ML estimates for known or invented materials (not first-principles results).

Within ML-r2SCAN, a dilute solid solution of cobalt in body-centered cubic Mo is found to have a solution enthalpy referenced to the pure solute element of 0.89 eV.
amorphous Ge₂₈As₃Te₅₁Se₁₈ was studied in ML-r2SCAN (remark: a learned potential made the glass), where its DC dielectric constant equals 19.9.
Within ML-r2SCAN, a (01-12) slab of Sr₂FePaO₆ [R-3, no. 148] is found to have a surface energy σ of 1.06 J/m².
The neutral V_Pd defect in YPdZn₂ [Cmcm, no. 63] (Pd-rich regime) was studied in ML-PBEsol, where its E_form equals 2.10 eV.
RbSnS3 [P-1] was studied in ML-HSE06, where its estimated band gap Eg equals 2.53 eV.
Within ML-r2SCAN, Ba5Ca5Y2Cu8 [Fmmm] is found to have a ΔEf of -0.01 eV per atom.
Y3Zn3Pt2Ga [P-62m] was studied in ML-r2SCAN, where its plasma frequency equals 4.07 eV.
amorphous Ti88Nb12 oxynitride with 74% N was studied in ML-r2SCAN with HSE06's shift (remark: a learned potential made the glass; this method failed a lab check), where its estimated Tauc band gap equals 2.75 eV.